Machine-learning estimates, not calculations

Calculations on MgCu$_2$ (111) on a Rh (111) substrate with ML-predicted r2SCAN+rVV10 yield an ideal work of separation of 4 J/m². With ML-predicted r2SCAN+rVV10, we obtain for I41md NbAs(101) on R-3m TlSbTe2(10-14) (remark: this method failed a lab check: work of separation) an ideal work of separation of 1.66 J/m². With ML-predicted r2SCAN+rVV10, we obtain for HfIr$_3$ (100) on a W$_2$B (001) substrate an ideal work of separation of 7.44 J/m². With ML-predicted r2SCAN+rVV10, we obtain for TiSe$_2$ (0001) on a Mg$_3$Nb$_6$O$_{11}$ (0001) substrate (remark: this method failed a lab check: work of separation) an ideal work of separation of 1.28 J/m². With ML-predicted r2SCAN+rVV10, we obtain for α-W (100) on a hexagonal NbN (10$\bar{1}$0) substrate an ideal work of separation of 4.04 J/m². Calculations on I4/mcm Hf2Ge(101) on P42/nmc ZrO2(100) with ML-predicted r2SCAN+rVV10 (remark: this method failed a lab check: work of separation) yield an ideal work of separation of 1.8 J/m². Calculations on Fm-3m ZrN(100) on P42/mnm ZnF2(110) with ML-predicted r2SCAN+rVV10 (remark: this method failed a lab check: work of separation) yield an ideal work of separation of 1.49 J/m². Calculations on F-43m ZnSe(110) on P-3m1 Ba5Ta4O15(0001) with ML-predicted r2SCAN+rVV10 yield an ideal work of separation of 0.34 J/m². Calculations on NbRu (111) on a SrNiF$_6$ (11$\bar{2}$0) substrate with ML-predicted r2SCAN+rVV10 (remark: this method failed a lab check: work of separation) yield an ideal work of separation of 4.5 J/m². Calculations on cubic K₂PtCl₆ (110) on zircon-type GdVO₄ (100) with ML-predicted r2SCAN+rVV10 yield an ideal work of separation of 0.32 J/m². With ML-predicted r2SCAN+rVV10, we obtain for Pm-3m TmMg(100) on Fm-3m Ag(111) an ideal work of separation of 2.38 J/m². Calculations on TaAs (101) on a Sn (100) substrate with ML-predicted r2SCAN+rVV10 yield an ideal work of separation of 1.82 J/m². Calculations on a film of Rh (001) on SnO (001) (litharge structure) with ML-predicted r2SCAN+rVV10 (remark: this method failed a lab check: a work of adhesion's change between two substrates) yield an ideal work of separation of 2.38 J/m². With ML-predicted r2SCAN+rVV10, we obtain for Ni (100) on a SmSI (0001) substrate (remark: this method failed a lab check: work of separation) an ideal work of separation of 0.71 J/m². With ML-predicted r2SCAN+rVV10, we obtain for Pnna GeAsSe(001) on Fd-3m C(100) an ideal work of separation of 0.47 J/m². Calculations on P-6m2 TaN(10-10) on I-42m Cu2CdGeSe4(001) with ML-predicted r2SCAN+rVV10 (remark: this method failed a lab check: work of separation) yield an ideal work of separation of 0.63 J/m². With ML-predicted r2SCAN+rVV10, we obtain for hexagonal BaNiO₃ (10-10)/rhombohedral KErS₂ (10-14) an ideal work of separation of 0.59 J/m². With ML-predicted r2SCAN+rVV10, we obtain for MoGe$_2$ (100) on a CaO (100) substrate (remark: this method failed a lab check: work of separation) an ideal work of separation of 0.86 J/m². Calculations on a film of CoAl (110) on ZrO$_2$ (101) (tetragonal zirconia structure) with ML-predicted r2SCAN+rVV10 (remark: this method failed a lab check: a work of adhesion's change between two substrates) yield an ideal work of separation of 1.3 J/m². Calculations on TiO (201) on a Mg$_2$NF (001) substrate with ML-predicted r2SCAN+rVV10 (remark: this method failed a lab check: work of separation) yield an ideal work of separation of 1.55 J/m². With ML-predicted r2SCAN+rVV10, we obtain for a film of La (111) on GaPO$_4$ (01$\bar{1}$2) (berlinite structure) (remark: this method failed a lab check: a work of adhesion's change between two substrates) an ideal work of separation of 2.46 J/m². Calculations on HgIn (01$\bar{1}$2) on a HfIr$_3$ (111) substrate with ML-predicted r2SCAN+rVV10 yield an ideal work of separation of 2.76 J/m². Calculations on Al3Sc(111) on BeAl2O4(101) (olivine structure) with ML-predicted r2SCAN+rVV10 (remark: this method failed a lab check: a work of adhesion's change between two substrates) yield an ideal work of separation of 1.43 J/m². Calculations on α-W (110) on a GaAs (110) substrate with ML-predicted r2SCAN+rVV10 (remark: this method failed a lab check: work of separation) yield an ideal work of separation of 2.8 J/m². With ML-predicted r2SCAN+rVV10, we obtain for P4/mbm Nb3Si2(110) on R-3c GaF3(01-12) (remark: this method failed a lab check: work of separation) an ideal work of separation of 1.91 J/m². Calculations on BaSnO$_3$ (110) on a TeO$_3$ (01$\bar{1}$2) substrate with ML-predicted r2SCAN+rVV10 yield an ideal work of separation of 2.02 J/m². Calculations on Fm-3m Yb(100) on R-3m Sr2NI(11-20) with ML-predicted r2SCAN+rVV10 (remark: this method failed a lab check: work of separation) yield an ideal work of separation of 0.82 J/m². With ML-predicted r2SCAN+rVV10, we obtain for BaNbO$_3$ (100) on a LaTe (100) substrate an ideal work of separation of 1.15 J/m². With ML-predicted r2SCAN+rVV10, we obtain for Imma SiB3(010) on Fm-3m BaF2(110) an ideal work of separation of 0.97 J/m². With ML-predicted r2SCAN+rVV10, we obtain for a film of Bi (0001) on Si-terminated Ti$_3$SiC$_2$ (0001) (312 MAX structure) (remark: this method has passed no lab check, and failed one on pairs that react) an ideal work of separation of 0.7 J/m². Calculations on Sr$_3$SiO (100) on a ferroelectric orthorhombic HfO$_2$ (110) substrate with ML-predicted r2SCAN+rVV10 yield an ideal work of separation of 1.69 J/m². Calculations on TlBiS$_2$ (10$\bar{1}$4) on a cubic CdSe (110) substrate with ML-predicted r2SCAN+rVV10 yield an ideal work of separation of 0.56 J/m².